Surrogate-model predictions

zinc-blende GaP [#216], Laᵢ diffusion, q = +3 | estimated hybrid DFT (HSE06) | migration barrier: 1.56 eV
beta-Si₃N₄ [#176], Be–Hf complex (Be_Si–Hf_Si) | surrogate hybrid DFT (HSE06) | pair binding energy (positive if bound) for (Be_Si–Hf_Si)⁻² formed from Be_Si⁻² + Hf_Si⁰: 0.36 eV
ZnO [P63mc], N migration by the interstitial mechanism, wurtzite, charge -1 | surrogate DFT (r2SCAN) | migration barrier: 1.56 eV
α-Al₂O₃ [#167], Fe–Ni complex (Feᵢ–Niᵢ) | surrogate hybrid DFT (HSE06) | pair binding energy (positive if bound) for (Feᵢ–Niᵢ)⁺¹ formed from Feᵢ⁺¹ + Niᵢ⁰: 0.59 eV
α-quartz SiO2 [P3221], Br on O's site next to Cu on Si's site | ML-hybrid DFT (HSE06) | pair binding energy (positive if bound) for Fermi level at the valence band maximum: 2.33 eV
polar orthorhombic HfO₂ [#29], Va_Hf-mediated In_Hf diffusion, q = -5 | ML-estimated DFT (r2SCAN) | migration barrier: 2.36 eV
monoclinic ZrO₂ [#14], Lu–Y complex (Lu_Zr–Y_Zr) | surrogate hybrid DFT (HSE06) | pair binding energy (positive if bound) for Fermi level in the middle of the gap: -0.15 eV
wurtzite GaN [#186], Cu–W complex (Cu_Ga–W_Ga) | ML-estimated hybrid DFT (HSE06) (remark: shallow levels aren't counted) | (−1/0) defect level above the top of the valence band: 2.76 eV
diamond cubic Si, Co–Na complex (Coᵢ–Naᵢ) | ML-hybrid DFT (HSE06) | pair binding energy (positive if bound) for (Coᵢ–Naᵢ)⁺² formed from Coᵢ⁺¹ + Naᵢ⁺¹: -0.28 eV
cubic Y2O3 [Ia-3], C on O's site next to interstitial N | ML-estimated hybrid DFT (HSE06) (remark: shallow levels aren't counted) | (−5/−3) defect level above the top of the valence band: 5.2 eV
zinc-blende InP, Al–As complex (Al_In–As_In) | estimated hybrid DFT (HSE06) (remark: shallow levels aren't counted) | (0/+1) defect level above the top of the valence band: 0.86 eV
3C-SiC [#216], Wᵢ diffusion, q = +3 | ML-predicted DFT (r2SCAN) | migration barrier: 2.2 eV